A fitted model's guesses (not first-principles results):

| Compound | Space group | Case | Functional | Remark | Result |
|---|---|---|---|---|---|
| a-Ge19Te58Se23 | - | - | ML-r²SCAN+rVV10 | a learned potential made the glass | E_form 0.00 eV/atom |
| KBaCuSnSe4 | I222 | - | ML-r²SCAN | - | G 14.0 GPa |
| GaAs0.8125Sb0.1875/GaP on In0.125Al0.875As(001) | - | - | ML-HSE06+SOC | this method failed a lab check | CBM of the second layer relative to the first layer 0.03 eV |
| LiIn2BSb2Te2 | P-42_1m | - | ML-r²SCAN+rVV10 | - | formation energy from the elements -0.27 eV/atom |
| KNb13O33 | C2/m | tungsten dopant on a potassium site | ML-r²SCAN | further charges may be stable | (0/1−) charge transition level above the VBM 3.35 eV |
| amorphous Lu59Al35Ga6 oxide | - | - | ML-HSE | a learned potential made the glass | estimated band gap including tail states 4.87 eV |
| a-(SiO2)0.734(K2O)0.184(Ga2O3)0.082 | - | - | ML-r²SCAN with HSE06's shift | a learned potential made the glass; this method failed a lab check | estimated optical band gap Eg from the Tauc plot 5.45 eV |
| SrRh2Si2 | P4/nmm | - | ML-r²SCAN | - | plasma energy ħω_p 4.10 eV |
| Ta4Nb9Sn3W2 | P2_1/m | - | ML-r²SCAN | - | B0 186 GPa |
| W3Ni/HfO2, interfacial oxygen 7 nm⁻² | - | - | ML-r²SCAN | a learned potential made the glass | ideal work of separation with unrelaxed surfaces 2.64 J/m2 |
| In0.5Ga0.5As/CdSe0.6875Te0.3125 on InAs(001) | - | - | ML-HSE06+SOC | this method failed a lab check | CBM of the second layer relative to the first layer 0.32 eV |
| Hf4Zr2Te3S9 | C2/m | - | ML-r²SCAN+rVV10 and HSE06 | - | high-frequency dielectric constant 8.8 |
| GaAs/AlSb heterostructure, strained to GaSb (001) | - | - | ML-HSE06+SOC | this method failed a lab check | CBM of the second layer relative to the first layer 1.21 eV |
| Th2HfO6(11-26) surface | P-3m1 | - | ML-r²SCAN+rVV10 | - | ionization potential 6.25 eV |
| Nb11B24As | R-3m | (0001) surface | ML-r²SCAN | - | work function φ 5.70 eV |
| Hg2SnSe4 | I-4 | neutral selenium-site vacancy, Se-rich limit | ML-r²SCAN+rVV10 | - | defect formation energy 1.41 eV |